Calculated results with some random noise added

compound & symmetry & case & theory & remark & result \\
\hline
GaN & - & Mo_int^+3, wurtzite, unpaired electrons: 3 & approximate HSE06 & If the spin changes on the way, to 1 unpaired electrons, the barrier in r2SCAN could be as low as 1.70 eV; If the spin changes on the way, to 1 unpaired electrons, the barrier in HSE06 could be as low as 1.93 eV & migration barrier (within the (0 0 1) plane) 2.2 eV \\
4H-SiC & - & vanadium incorporated on the silicon sublattice adjacent to aluminum incorporated on the silicon sublattice & approximate HSE06 & - & binding energy (positive if they attract) (Al_Si(-1) + vanadium_Si(0) → Al_Si–vanadium_Si(-1)) 0.49 eV \\
Hf0.5Zr0.5O2 in hafnia's polar orthorhombic form, with Hf and Zr in alternate (001) planes & - & W replacing a Hf atom & approximate HSE06 & - & +1/0 level relative to the VBM 3.24 eV \\
bixbyite In2O3 & Ia-3 & Zr on In's site next to interstitial O & approximate HSE06 & - & neutral-state association energy 0.67 eV \\
monoclinic HfO2 & P21/c & Ca_Hf substitution paired with Si replacing a Hf atom & approximate HSE06 & the host may rearrange around Ca_Hf–Si_Hf(0) & E(0/-2) − E_VBM 1.65 eV \\
α-Al2O3 & - & La on Al's site next to Ti on Al's site & approximate HSE06 & - & energy lowering upon pairing, La_Al(+1) + Ti_Al(+1) → La_Al–Ti_Al(+2) -0.08 eV \\
wurtzite ZnO & - & extra Li atom between lattice sites with substitutional Ag on the Zn site as its nearest neighbour & approximate HSE06 & - & binding energy for Ag_Zn(0) + Li_i(+1) → Ag_Zn–Li_i(+1) 0.12 eV \\
β-Si3N4 & - & nearest-neighbor pair of an extra, interstitial O atom and substitutional Si on the N sublattice & approximate HSE06 & Si_N–O_i can rearrange into a lower defect; the host may rearrange around O_i(-2) & binding energy (attraction positive) for Si_N(+1) + O_i(-2) → Si_N–O_i(-1) 3.76 eV \\
C & - & 0 state of the Ge interstitial, diamond-cubic, unpaired electrons: 2 & approximate r2SCAN & If the spin changes on the way, to 0 unpaired electrons, the barrier in r2SCAN could be as low as 7.22 eV, or lower if opposite spins part; If the spin changes on the way, to 0 unpaired electrons, the barrier in HSE06 could be as low as 7.20 eV, or lower if opposite spins part & migration barrier (in all three dimensions) 7.8 eV \\
wurtzite AlN & - & vacant nitrogen site beside oxygen substituting for nitrogen & approximate HSE06 & - & location of ε(0/-1) above the valence band edge 5.16 eV \\
sphalerite ZnSe & - & nearest-neighbor pair of a hydrogen atom at an interstitial site and a hydrogen interstitial & approximate HSE06 & - & ε(+2/0) referenced to the valence band edge 0.31 eV \\
beta-Ga2O3 & - & one S atom in place of a host O atom and S substituting for O on neighbouring sites & approximate HSE06 & S_O–S_O(+4) may not be converged; the host may rearrange around S_O–S_O(+4) & transition level above valence band (+4/+2) 0.65 eV \\